Cd5In2Te8 (I-4m2), neutral Te vacancy, Te-rich by ML-r²SCAN+rVV10 => energy of formation 2.04 eV
orthorhombic MoCoSi (Pnma), neutral vacancy on the Co sublattice (V_Co), Co-rich by ML-DFT (r2SCAN) => energy of formation 1.65 eV
cubic Si2HfSn (Fm-3m), neutral vacancy on the Hf sublattice (V_Hf), Hf-rich by ML-DFT (r2SCAN) => energy of formation 1.80 eV
Mn2NiPtN (P4/mmm), neutral N vacancy, N-rich by ML-DFT (r2SCAN) => energy of formation 1.07 eV
orthorhombic Sc2InN3 (Amm2), neutral vacancy on the N sublattice (V_N), N-rich by ML-DFT (r2SCAN) => energy of formation 1.25 eV
monoclinic Rb2Al2Sb3 (C2/m), neutral vacancy on the Al sublattice (V_Al), Al-rich by ML-r²SCAN+rVV10 => energy of formation 1.37 eV
orthorhombic Cs3Mg2NbO6 (Fddd), neutral vacancy on the O sublattice (V_O), O-rich by ML-DFT (r2SCAN) => energy of formation 6.03 eV
PtSb (P63/mmc), neutral Pt vacancy, Pt-rich by ML-DFT (r2SCAN) => energy of formation 0.55 eV